Values estimated by a neural network for known or invented materials (not simulated directly)

1. monoclinic As2OF8 [C2/c]: ML-DD-RSH-CAM with spin-orbit coupling predicted band gap 10.22 eV
2. monoclinic Mg2(SO4)S [P2/c]: ML-HSE06 predicted band gap 4.37 eV
3. orthorhombic V2F7 [Imma]: ML-HSE06 predicted band gap 3.07 eV
4. Sr4Ca2Hf3O10Se2 [P21/c]: ML-HSE06 predicted band gap 3.63 eV
5. LiNiB2(PO4)3·2H2O [C2/c]: ML-HSE06 predicted band gap 6.33 eV
6. monoclinic Cs5InPoTe2Se [C2/m]: ML-HSE06 predicted band gap 2.10 eV
7. tetragonal Sn3Ge2Te4P [P4/nmm]: ML-HSE06 predicted band gap 0.00 eV
8. rhombohedral Yb4Al2As2Se3 [R-3m]: ML-HSE06 predicted band gap 0.78 eV
9. tetragonal Ba3Co2Br12 [P-42_1m]: ML-HSE06 predicted band gap 1.56 eV
10. orthorhombic (AsH4)2V(AsH3)Cl5 [Pnma]: ML-HSE06 predicted band gap 2.98 eV
11. orthorhombic antimony pentoxide [Cmcm]: ML-HSE06 predicted band gap 2.27 eV
12. BeAl2SiBr4 [Pc]: ML-DD-r²SCANH with spin-orbit coupling predicted band gap 3.35 eV
13. monoclinic YAg3P2Se8 [C2/c]: ML-HSE06 predicted band gap 1.97 eV
14. monoclinic Sr16PbSn7O32 [P2/m]: ML-HSE06 predicted band gap 3.80 eV
15. rhombohedral Ca2AlSbS6 [R-3m]: ML-HSE06 predicted band gap 0.77 eV
16. V2CoMn3(PO4)6 [P1]: ML-HSE06 predicted band gap 1.61 eV